non-crystalline Al-Si-O-N (cation ratio Al:Si = 67:33, N/(N+O) = 0.37)
functional: ML-r2SCAN
remark: a learned potential made the glass
energy of formation per atom: -2.30 eV/atom

non-crystalline aluminum silicon oxide (Si/(Al+Si) = 0.21)
functional: ML-r2SCAN
remark: a learned potential made the glass
energy of formation per atom: -3.07 eV/atom

non-crystalline Ge–Te–Se (51 at.% Ge, 30 at.% Te and 19 at.% Se)
functional: ML-r²SCAN+D3
remark: a learned potential made the glass
energy of formation per atom: 0.00 eV/atom

amorphous Ge96Sc4 oxynitride with 7% N
functional: ML-r2SCAN
remark: a learned potential made the glass
energy of formation per atom: -2.02 eV/atom

non-crystalline Si–As–Sb–Te–Se (12 at.% Si, 31 at.% As, 22 at.% Sb, 26 at.% Te and 9 at.% Se)
functional: ML-r²SCAN+D3
remark: a learned potential made the glass
energy of formation per atom: 0.03 eV/atom

amorphous Al56Si30Ti14 oxynitride with 23% N
functional: ML-r2SCAN
remark: a learned potential made the glass
energy of formation per atom: -2.58 eV/atom

non-crystalline SiLaYAlOx (Si:La:Y:Al = 42:36:11:11)
functional: ML-r2SCAN
remark: a learned potential made the glass
energy of formation per atom: -3.38 eV/atom

non-crystalline Ge–Si–Sb (29 at.% Ge, 11 at.% Si and 60 at.% Sb)
functional: ML-r²SCAN+D3
remark: a learned potential made the glass
energy of formation per atom: 0.01 eV/atom

non-crystalline Ge–As–Se (18 at.% Ge, 9 at.% As and 73 at.% Se)
functional: ML-r²SCAN+D3
remark: a learned potential made the glass
energy of formation per atom: -0.09 eV/atom

non-crystalline LaAlSiOx (La:Al:Si = 46:34:20)
functional: ML-r2SCAN
remark: a learned potential made the glass
energy of formation per atom: -3.40 eV/atom

amorphous La45Si33Al22 oxide
functional: ML-r2SCAN
remark: a learned potential made the glass
energy of formation per atom: -3.38 eV/atom

amorphous Ge67Te33
functional: ML-r²SCAN+D3
remark: a learned potential made the glass
energy of formation per atom: 0.06 eV/atom